# Learned estimates of DFT results for real and hypothetical materials (not first-principles results)

With ML-DFT (r2SCAN), we obtain for a-Ni48Zr44Si8 (at.%) (remark: a learned potential made the glass) a formation energy of -0.4 eV per atom.
With ML-DFT (r2SCAN), we obtain for Al9Mn2Ba in Pcca, #54 a plasma frequency ωp of 2.2 eV.
Calculations on the (001) surface of Zn5SSe4 in I-4 with ML-DFT (r2SCAN) yield a VBM depth below vacuum of 5.8 eV.
With ML-r2SCAN+rVV10, we obtain for 1L-SnS in contact with As(0001) a rigid work of separation of 0.3 J m-2.
With ML-DFT (r2SCAN), we obtain for the NbTe2/Si(100) contact an interfacial energy of 1.0 J m-2.
With an ML model of the study of adsorption in HSE06+D4 (starting from r2SCAN+rVV10's structures), we obtain for Al2SrTe2Se2 (011) in Cccm, #66 a ΔE_S* (HSE06+D4) of -0.2 eV.
With ML-DFT (r2SCAN), we obtain for Mg2BaLi2SiTe2 in R-3m, #166 (calculated at 300 K) a lattice thermal conductivity κ_pure of isotopically pure material of 4 W m-1 K-1.
Calculations on AuNiIrGa2 in P4/nmm, #129 with ML-DFT (r2SCAN) yield a predicted band gap Eg of 0.0 eV.
With ML-DFT (r2SCAN), we obtain for a neutral Ni vacancy (VNi) in Ga2InNi3 in P6/mmm, #191 (nickel-rich environment) an energy of formation of 1.2 eV.
Calculations on Cu6K7O13 (010) in Cmcm, #63 with ML-r2SCAN+U yield a VBM depth below vacuum of 4.3 eV.
Calculations on Tl2TeO3 in P-1 with ML-DFT (r2SCAN) yield a hole effective mass mp* of 2.0 m_e.
Calculations on Zn4BiCa in Immm, #71 with ML-DFT (r2SCAN) yield an incompressibility of 55 GPa.